Q: What does an ML model of the study of a defect (r²SCAN, against HSE06's band edges) give for an interstitial oxygen atom (O$_\text{i}$) in rhombohedral SnCa$_4$Se$_2$S$_3$ (space group R$\bar{3}$m, rhombohedral) (remark: further charges may be stable)?
A: The defect formation energy (DFE) with E$_F$ at the center of the band gap, under defect-favoring growth conditions is 1.42 eV.

Q: What does ML-r²SCAN with HSE06 band edges give for a nitrogen vacancy defect (Vac$_\text{N}$) in monoclinic C$_9$H$_5$N$_3$ (space group P2$_1$/c, monoclinic) (in the growth that favours it most) (remark: further charges may be stable)?
A: The formation energy with the Fermi level at midgap is 1.60 eV.